Surrogate-model predictions

Within ML-estimated r2SCAN+rVV10, the Hf2Si(101) [I4/mcm]/VNi3(112) [I4/mmm] interface is found to have a work of separation (WoS) of 4.37 J/m^2.